Estimates for ideal, clean interfaces

Q: What does ML-r2SCAN+rVV10 give for Cmce Ga(100) on R-3c InF3(0001) (remark: this method failed a lab check: work of separation)?
A: The work of separation is 0.64 J/m².

Q: What does ML-r2SCAN+rVV10 give for Sc (0001)/PbF₂ (111) (remark: this method failed a lab check: a work of adhesion's change between two substrates)?
A: The work of separation is 3.16 J/m².

Q: What does ML-r2SCAN+rVV10 give for a MgAu (110) (Pm3̄m)/YAg (111) (Pm3̄m) stack?
A: The work of separation is 2.09 J/m².

Q: What does ML-r2SCAN+rVV10 give for a LaTe (100) (Fm3̄m)/ZrW₂ (111) (Fd3̄m) stack?
A: The work of separation is 2.3 J/m².

Q: What does ML-r2SCAN+rVV10 give for I-4 Zr3Te(101) on I41/amd NbBO4(100) (remark: this method failed a lab check: work of separation)?
A: The work of separation is 2.01 J/m².

Task: estimate the ML-r2SCAN+rVV10 result for a PtSn (101̄0) (P6₃/mmc)/LaOF (101) (P4/nmm) stack (remark: this method failed a lab check: work of separation).
Answer: work of separation 0.65 J/m²

Q: What does ML-r2SCAN+rVV10 give for an YbSi₂ (112̄0) (P6/mmm)/AlO₂H (100) (Pnma) stack (remark: this method failed a lab check: work of separation)?
A: The work of separation is 0.74 J/m².

Task: estimate the ML-r2SCAN+rVV10 result for a TiCoSb (110) (F4̄3m)/TbN (100) (Fm3̄m) stack.
Answer: work of separation 1.79 J/m²

Task: estimate the ML-r2SCAN+rVV10 result for Pb (001)/MoC (101̄1) (remark: this method has passed no lab check, and failed one on pairs that react).
Answer: work of separation 1.8 J/m²

Task: estimate the ML-r2SCAN+rVV10 result for a Co (110) (Fm3̄m)/ScN (100) (Fm3̄m) stack (remark: this method failed a lab check: work of separation).
Answer: work of separation 1.7 J/m²

Q: What does ML-r2SCAN+rVV10 give for a Ga (100) (Cmce)/AlB₂ (0001) (P6/mmm) stack?
A: The work of separation is 1.58 J/m².

Q: What does ML-r2SCAN+rVV10 give for a Sb (0001) (R3̄m)/Ni₃Sn₄ (001) (C2/m) stack?
A: The work of separation is 1.01 J/m².